Machine-learning estimates, not calculations

When interstitially diffusing N carrying total charge +3 in Al2O3 (θ-phase) is calculated with ML-estimated HSE06, the activation energy for migration is 1.29 eV. When interstitially diffusing Ge in charge state +2 in monoclinic ZrO2 is calculated with ML-HSE06, the migration barrier is 2.85 eV. When mobile interstitial Zr, q = +1 in ZnSe (zinc-blende) is calculated with estimated r2SCAN, the migration barrier is 1.41 eV. When Al interstitial in charge state +1 in InGaAs2 [P-4m2] (ordered zinc-blende) is calculated with ML-predicted HSE06, the migration enthalpy is 1.03 eV. We ran ML-predicted r2SCAN on Mn_int in charge state +3 in Si2N2O [Cmc21] (orthorhombic) and found that its migration barrier is 0.63 eV. When the Ba_Sc–V_Sc complex [-4] in bixbyite Sc2O3 is calculated with ML-r2SCAN, the migration barrier is 2.8 eV. When the Ag interstitial in charge state +2 in wurtzite ZnO is calculated with surrogate HSE06, the migration barrier is 0.54 eV. When La interstitial in the +1 charge state in zinc-blende AlAs is calculated with ML-estimated HSE06, the activation energy for migration is 1.62 eV. We ran surrogate r2SCAN on zirconium migration by the vacancy mechanism in GaP [F-43m] (zinc-blende, on Ga's site, paired with a vacancy of Ga, charge -2) and found that its long-range migration barrier is 2.13 eV. We ran surrogate HSE06 on the C_As-V_As pair in charge state 0 in GaAs [F-43m] (zinc-blende) and found that its activation energy for migration is 2.6 eV. We ran surrogate r2SCAN on Be in interstitial configuration in the 0 charge state in CaF2 [Fm-3m] (fluorite-type) and found that its migration barrier is 0.91 eV. When Ru migration by the interstitial mechanism in BN [P63/mmc] (hexagonal, charge +1) is calculated with surrogate HSE06, the long-range migration barrier is 0.52 eV. When Be substituting Al and migrating via a Al vacancy in fcc Al is calculated with ML-estimated r2SCAN, the diffusion barrier is 0.97 eV. When the -1 state of Br atom at an interstitial site in ZrSiO4 [I41/amd] (zircon-type) is calculated with ML-r2SCAN, the energy barrier for diffusion (excluding formation) is 0.18 eV. We ran ML-predicted r2SCAN on W on Ga moving with a neighbouring V_Ga in the 0 charge state in β-Ga2O3 and found that its kinetic barrier to long-range diffusion is 2.98 eV. When Pt_i carrying total charge +2 in litharge-type SnO is calculated with ML-estimated r2SCAN, the migration barrier is 1.04 eV. When N migration by the interstitial mechanism in BAs [F-43m] (zinc-blende, charge -3) is calculated with ML-HSE06, the migration enthalpy is 2 eV. We ran surrogate HSE06 on O-site Te with an adjacent O vacancy with charge +2 in hexagonal La2O3 and found that its hopping barrier for long-range diffusion is 1.49 eV. When Mo on the Cd site paired with a Cd vacancy in charge state 0 in CdTe [F-43m] (zinc-blende) is calculated with ML-r2SCAN, the migration barrier is 1.71 eV. When mobile interstitial Hf with charge +4 in Y3Al5O12 [Ia-3d] (garnet) is calculated with ML-r2SCAN, the rate-limiting migration barrier is 1.65 eV. When the vanadium–vacancy pair moving on the Cu sublattice in fcc copper is calculated with ML-DFT-r2SCAN, the migration barrier is 0.79 eV. We ran surrogate r2SCAN on the interstitial Pd atom in the +1 charge state in LiTaO3 (rhombohedral) and found that its migration enthalpy is 1.1 eV. We ran estimated r2SCAN on Ni(N) diffusing via V(N) in TiN [Fm-3m] (rock-salt) and found that its diffusion barrier is 3.34 eV. When Co_int carrying total charge +2 in Y2O3 [Ia-3] (bixbyite) is calculated with ML-predicted r2SCAN, the migration barrier is 1.11 eV. We ran surrogate r2SCAN on the -1 state of P_O + V_O complex in SiO2 (α-quartz) and found that its energy barrier for diffusion (excluding formation) is 4.78 eV. We ran ML-predicted HSE06 on Fe interstitial carrying total charge +3 in Hf0.5Zr0.5O2 in hafnia's polar orthorhombic form, with Hf and Zr in alternate (001) planes and found that its energy barrier for diffusion (excluding formation) is 2.56 eV. We ran ML-HSE06 on Mn hopping via vacancies in SiC [F-43m] (3C, on Si's site, paired with a vacancy of Si, charge -1) and found that its migration barrier is 4.86 eV. When Y on Ga moving with a neighbouring V_Ga in the +3 charge state in GaSb (zinc-blende) is calculated with ML-estimated r2SCAN, the long-range migration barrier is 1.91 eV. When Be on interstitial sites [+2] in LaAlO3 [R-3c] (rhombohedral) is calculated with estimated HSE06, the diffusion barrier is 1.44 eV. We ran estimated r2SCAN on Se interstitial, q = +6 in bixbyite In2O3 and found that its migration barrier is 1.97 eV. We ran ML-estimated r2SCAN on Ga_i, q = +3 in orthorhombic YF3 and found that its migration enthalpy is 1.58 eV. We ran surrogate r2SCAN on interstitial Cd in charge state 0 in InP (zinc-blende) and found that its activation energy for migration is 0.84 eV.